Properties predicted by machine learning for possibly hypothetical materials

We ran ML-r2SCAN+U on CaMn$_2$(AsO$_4$)$_2$ (C2/c) and found that its estimated bandgap energy is 2.35 eV.
We ran ML-r2SCAN meta-GGA on K$_2$PdBr$_3$ (111) (Pnma) and found that its γ$_{surf}$ is 0.15 J m-2.
When Ia-3 Gd2O3(110) on Fm-3m CaO(100) is calculated with ML-r2SCAN+rVV10 (remark: this method failed a lab check), the work of separation is 1.08 J m-2.
When GaGeS$_3$ (112) (I4$_1$/a) is calculated with ML-r2SCAN meta-GGA, the γ$_{surf}$ is 0.18 J m-2.
We ran ML-r2SCAN meta-GGA on dicalcium magnesium disilicate (Ca$_2$MgSi$_2$O$_7$) (P$\bar{4}$2$_1$m) and found that its m$_e$* is 0.49 m_0.
We ran ML-r2SCAN with HSE06 band edges on the Pd$_\text{Si}$ defect in Fe$_3$Al$_2$Si$_3$ (P$\bar{1}$) (remark: further charges may be stable) and found that its (0/+) defect level above the top of the valence band is 0.19 eV.
We ran ML-r2SCAN on a learned potential's paths on S vacancy migration in BaNb$_3$S$_6$ (P6$_3$/mcm) (path: the easiest) and found that its activation energy for migration is 1.54 eV.
When an amorphous SiO$_2$/HfO$_2$ gate stack with 75% Ta–25% Mo oxide dipole layer is calculated with ML-r2SCAN meta-GGA (remark: a learned potential made the glass; this method failed a lab check; the HfO2 is largely crystalline), the change in threshold voltage is -0.286 V.
We ran ML-r2SCAN meta-GGA on CoIrGe (F-43m) and found that its intraband plasma frequency is 6.41 eV.
We ran ML-r2SCAN meta-GGA on the neutral V$_\text{N}$ defect in Hg$_2$Hf$_5$N$_3$ (R$\bar{3}$m) (N-rich) and found that its energy of formation is 4.01 eV.
When DyIrAg3 (I4mm) is calculated with ML-r2SCAN meta-GGA, the heat of formation is -0.22 eV/atom.
When I-42d CuAlTe2(110) on Pnma SnSe(100) is calculated with ML-r2SCAN+rVV10 with HSE06 band edges, the valence band step from the substrate to the film is 0.06 eV.
When HfSi$_5$Sb$_4$S$_{18}$ (Cc) is calculated with ML-r2SCAN+rVV10, the m$_h$* is 4.0 m_0.
When the AlP$_{0.6875}$Sb$_{0.3125}$–ZnS$_{0.6875}$Te$_{0.3125}$ heterointerface on AlAs(110) is calculated with ML-HSE06 with spin–orbit coupling (remark: this method failed a lab check), the valence band step from the second layer to the first layer is 0.50 eV.
We ran ML-r2SCAN meta-GGA on a dilute Ni solute in Cu (Fm-3m) and found that its heat of solution with respect to the pure elemental solute is 0.08 eV.
When Ba$_9$Cd$_6$Bi$_2$As$_2$P$_6$ (P2$_1$/c) (at 300 K) is calculated with ML-r2SCAN+rVV10, the k$_L$ (no isotope scattering) is 1.06 W/(m·K).
When PbZn7Ga16O32 (P-43m) is calculated with ML-r2SCAN meta-GGA, the K$_0$ is 189 GPa.
When largely disordered AgOs on a-HfO$_2$ is calculated with ML-r2SCAN meta-GGA (remark: a learned potential made the glass), the rigid work of separation is 1.05 J m-2.
When the (11-20) surface of MgZnSe2 (R3m) is calculated with ML-r2SCAN+rVV10, the γ$_{surf}$ is 0.58 J m-2.
We ran ML-HSE06 hybrid DFT on the V$_\text{Se}$ defect in MgAl$_2$TeSe$_3$ (R3m) (remark: further charges may be stable) and found that its (0/+) defect level above the top of the valence band is 0.69 eV.
We ran an ML model of a dielectric-dependent hybrid with spin–orbit coupling on BaSnO3/PbTiO3 on SrTiO3(001) (remark: this method failed a lab check) and found that its valence band step from the second layer to the first layer is -1.75 eV.
When Ti$_5$O(PO$_4$)$_6$ (2$\bar{1}$$\bar{1}$6) (R$\bar{3}$) is calculated with ML-r2SCAN meta-GGA, the γ$_{surf}$ is 0.97 J m-2.
We ran ML-r2SCAN with HSE06 band edges on the Nb$_\text{Mo}$ defect in barium trimolybdate (BaMo$_3$O$_{10}$) (P2$_1$/c) (in the growth that favours it most) (remark: further charges may be stable) and found that its formation energy with the Fermi level at midgap is 2.08 eV.
We ran ML-HSE06 with spin–orbit coupling on the AlAs$_{0.5}$P$_{0.5}$–Al$_{0.5}$Ga$_{0.5}$As$_{0.375}$P$_{0.625}$ heterointerface on GaAs$_{0.125}$P$_{0.875}$(001) (remark: this method failed a lab check) and found that its conduction band step from the first layer to the second layer is 0.28 eV.